These calculated values have been blurred a little, so none is exact

Formula; Symmetry; Case; Theory; Remark; Result
4H-carborundum; P63mc, hexagonal; Sc(Si)–Mg(Si) center; approximate HSE06; -; transition level above valence band (0/-1) 0.35 eV
disilicon dinitride oxide; Cmc21, orthorhombic; H(i)–O(N) center; approximate HSE06; the host may rearrange around O_N–H_i(-2); binding energy (positive if they attract) (O_N(-1) + H_i(-1) → O_N–H_i(-2)) 0.27 eV
α-quartz silicon(IV) oxide; P3221, trigonal; Sn(Si)–B(Si) center; approximate HSE06; "the host may rearrange around B_Si–Sn_Si(-3); B_Si–Sn_Si(-3) may not be converged"; transition level above valence band (-1/-3) 7.08 eV
monoclinic hafnium(IV) oxide; -; Y(Hf)–C(O) center; approximate HSE06; -; binding energy (positive if they attract) (between neutral defects) 3.65 eV
gallium monoarsenide; -; Si(Ga)–Cu(Ga) center; approximate HSE06; -; binding energy (positive if they attract) (Cu_Ga(-2) + Si_Ga(+1) → Cu_Ga–Si_Ga(-1)) 0.6 eV
cubic scandium sesquioxide; -; V(Sc)–N(O) center; approximate HSE06; -; binding energy (positive if they attract) (N_O(+2) + v_Sc(0) → N_O–v_Sc(+2)) 5.32 eV
c-boron nitride; -; H(i)–Mg(B) center; approximate HSE06; -; transition level above valence band (+1/0) 0.09 eV
monoclinic ZrO2; P21/c; La on Zr's site next to interstitial F; approximate HSE06; "the host may rearrange around La_Zr–F_i(0); the host may rearrange around F_i(0); F_i can rearrange into a lower defect"; binding energy (positive if they attract) (La_Zr(0) + F_i(0) → La_Zr–F_i(0)) 2.61 eV
gallium mononitride; -; H(i)–Ca(Ga) center; approximate HSE06; -; binding energy (positive if they attract) (Fermi level at the conduction band's bottom) 0.71 eV
rutile germanium(IV) oxide; -; interstitial F (F(i)) diffusion, charge state -1; approximate r2SCAN; -; migration barrier (along [0 0 1]) 0.32 eV
germanium; -; interstitial Pd (Pd(i)) diffusion, charge state 0; approximate r2SCAN; -; migration barrier (in all three dimensions) 0.17 eV
elemental silicon; -; Zn(Si)–Pt(Si) center; approximate HSE06; -; binding energy (positive if they attract) (between neutral defects) 1.92 eV
alpha-Al2O3; R-3c; Hf on Al's site next to Zr on Al's site; approximate HSE06; -; transition level below conduction band (0/-1) 1.64 eV
cassiterite (tin(IV) oxide); -; Sb(Sn)–Sb(Sn) center; approximate HSE06; -; binding energy (positive if they attract) (between neutral defects) -0.81 eV
Cu2O; Pn-3m; Cl on O's site next to Na on Cu's site; approximate HSE06; Cl_O–Na_Cu(-1) has rearranged away from the named sites; transition level above valence band (+1/-1) 1.12 eV
HfSiO4; I41/amd; interstitial H next to interstitial H; approximate HSE06; -; binding energy (positive if they attract) (Fermi level at the valence band's top) -0.24 eV
InGaZnO4; P2/m; Ca migration by the interstitial mechanism, ordered crystalline, charge +2; approximate r2SCAN; -; migration barrier (along [0 1 0]) 1.32 eV
wurtzite beryllium monoxide; P63mc, hexagonal; V(O)–B(Be) center; approximate HSE06; "B_Be–v_O(-3) can rearrange into a lower defect; B_Be–v_O can rearrange into a lower defect"; binding energy (positive if they attract) (B_Be(-3) + v_O(0) → B_Be–v_O(-3)) 2.06 eV
ZnO; P63mc; Cu migration by the interstitial mechanism, wurtzite, charge +1; approximate r2SCAN; -; migration barrier (within the (0 0 1) plane) 0.76 eV
bixbyite In2O3; Ia-3; C on O's site next to interstitial H; approximate HSE06; the host may rearrange around C_O–H_i(+3); transition level above valence band (+3/+1) 2.37 eV
wurtzite AlN; P63mc; Li on Al's site next to interstitial H; approximate HSE06; -; transition level above valence band (0/-1) 0.86 eV
bulk 2H-tungsten(IV) selenide; -; interstitial P (P(i)) diffusion, charge state 0, unpaired electrons: 1; approximate r2SCAN; -; migration barrier (within the (0 0 1) plane) 1.85 eV
cadmium(II) telluride; -; V(Te)–In(Cd) center; approximate HSE06; -; binding energy (positive if they attract) (In_Cd(+1) + v_Te(+2) → In_Cd–v_Te(+3)) -0.74 eV
tetragonal strontium titanium trioxide; I4/mcm, tetragonal; H(i)–H(i) center; approximate HSE06; "sensitive to the host's soft mode; the perfect host can distort, which the reference lacks"; binding energy (positive if they attract) (H_i(+1) + H_i(+1) → H_i–H_i(+2)) 0.05 eV
hexagonal lanthanum sesquioxide; -; H(i)–H(i) center; approximate HSE06; -; transition level below conduction band (0/-2) 1.52 eV
2H-moly disulfide; P63/mmc, hexagonal; V(S)–W(Mo) center; approximate HSE06; -; binding energy (positive if they attract) (W_Mo(0) + v_S(-1) → W_Mo–v_S(-1)) 0 eV
zinc-blende InP; F-43m; N on P's site next to Si on In's site; approximate HSE06; -; binding energy (positive if they attract) (between neutral defects) 0.1 eV
anatase TiO2; I41/amd; interstitial H next to interstitial H; approximate HSE06; -; binding energy (positive if they attract) (between neutral defects) 0.09 eV
hafnium zirconate; Pc, monoclinic; Ta(Hf)–Sr(Hf) center, ordered alloy phase; approximate HSE06; "Sr_Hf–Ta_Hf(-6) can rearrange into a lower defect; some electrons of Sr_Hf–Ta_Hf(-6) may be the host's own; Sr_Hf–Ta_Hf(-6) may not be converged; some electrons of Ta_Hf(-4) may be the host's own"; binding energy (positive if they attract) (Sr_Hf(-2) + Ta_Hf(-4) → Sr_Hf–Ta_Hf(-6)) -0.66 eV
β-gallium sesquioxide; C2/m, monoclinic; H(i)–Be(Ga) center; approximate HSE06; -; transition level above valence band (+1/0) 0.88 eV
β-Si3N4; P63/m; C on N's site next to Ti on Si's site; approximate HSE06; -; transition level above valence band (0/-1) 1.55 eV
hcp cobalt metal; -; diffusion of the Zn(Co)-V(Co) complex; approximate r2SCAN; -; migration barrier (within the (0 0 1) plane) 0.51 eV